Formula; Space group; System; Method; Remark; Transition level above valence band (+1/0) [eV]
La3W4O16F; P-1; F vacancy; ML-r2SCAN with HSE06 band edges; further charges may be stable; 4.45